## triclinic C7F8N2OSe2 in P-1, #2
ML-r²SCAN+rVV10 results
hole mass: 4.1 mₑ

## cubic barium strontium oxide (BaSr3O4) in Fm-3m, #225
ML-r²SCAN+rVV10 results
hole mass: 1.29 mₑ

## monoclinic cesium silver telluride (CsAgTe2) in C2/m, #12
ML-r²SCAN+rVV10 results
hole mass: 0.55 mₑ

## monoclinic Bi8Sn7Sr14Cs3P7 in P21/m, #11
ML-HSE06 with spin-orbit coupling where it matters, averaged at 300 K, over all directions results
direction-averaged hole mass from HSE06: 0.53 mₑ

## triclinic Sb2Te3As2S3 in P-1, #2
ML-r²SCAN+rVV10 results
hole mass: 0.62 mₑ

## monoclinic AlSb7O19 in C2, #5
ML-r2SCAN results
hole mass: 5.8 mₑ

## rhombohedral NaMgSeCl in R-3m, #166
ML-r²SCAN+rVV10 results
hole mass: 1.83 mₑ

## monoclinic CuMgSe2O8 in P21/c, #14
ML-r2SCAN results
hole mass: 9.0 mₑ

## monoclinic scandium plutonium iodide (Sc2PuI6) in C2/m, #12
ML-r²SCAN+rVV10 results
hole mass: 3.4 mₑ

## triclinic lithium molybdenum oxide (LiMoO3) in P-1, #2
ML-r²SCAN+rVV10 results
hole mass: 5.3 mₑ

## orthorhombic intermetallic Cs3RbAl4 in Pmmm, #47
ML-r2SCAN results
hole mass: 1.21 mₑ

## MgSnN2 in I-42d
ML-r2SCAN results
hole mass: 1.36 mₑ

## orthorhombic rubidium aluminum arsenide (Rb3AlAs2) in Ibam, #72
ML-r²SCAN+rVV10 results
hole mass: 1.41 mₑ

## hexagonal magnesium mercury telluride (Mg4HgTe5) in P63mc, #186
ML-r²SCAN+rVV10 results
hole mass: 0.96 mₑ

## rhombohedral cesium calcium copper fluoride (Cs4CaCu3F12) in R3m, #160
ML-r2SCAN results
hole mass: 14.4 mₑ

## monoclinic KP3Br12 in P21, #4
ML-r²SCAN+rVV10 results
hole mass: 6.1 mₑ

## Lu2PoS2 in Immm
ML-r²SCAN+rVV10 results
hole mass: 0.42 mₑ

## triclinic S5H6AgN3O3 in P1, #1
ML-r²SCAN+rVV10 results
hole mass: 3.7 mₑ

## triclinic La2Rb2SF6 in P1, #1
ML-r2SCAN results
hole mass: 6.7 mₑ

## RbNaCdTe2 in P1
ML-r²SCAN+rVV10 results
hole mass: 1.17 mₑ

## orthorhombic Zn3SeS2 in C222, #21
ML-r²SCAN+rVV10 results
hole mass: 0.78 mₑ

## monoclinic GdNa3KGe2Te3S4 in C2/m, #12
ML-r²SCAN+rVV10 results
hole mass: 1.40 mₑ

## Sc2Ni2O5 in P42/m
ML-r2SCAN results
hole mass: 6.2 mₑ

## triclinic C38H30N2O2 in P-1, #2
ML-r²SCAN+rVV10 results
hole mass: 8.6 mₑ

## triclinic Ba3Ge4Te3Se4 in P-1, #2
ML-r²SCAN+rVV10 results
hole mass: 0.99 mₑ

## hexagonal rubidium sodium yttrium oxide (RbNaY2O4) in P-6m2, #187
ML-r2SCAN results
hole mass: 3.7 mₑ

## BaTiO2(O2) in P-3m1
ML-r2SCAN results
hole mass: 2.17 mₑ

## orthorhombic InBeNd2CsS6 in Pmmn, #59
ML-r2SCAN results
hole mass: 1.34 mₑ

## CsLiRuF6 in P312
ML-r2SCAN results
hole mass: 34 mₑ

## rhombohedral potassium actinium oxide (KAcO2) in R-3m, #166
ML-r2SCAN results
hole mass: 2.47 mₑ

## Cs2RbTlSnF8 in P-1
ML-r2SCAN results
hole mass: 3.23 mₑ

## trigonal BiGeS4 in P32, #145
ML-r²SCAN+rVV10 results
hole mass: 2.53 mₑ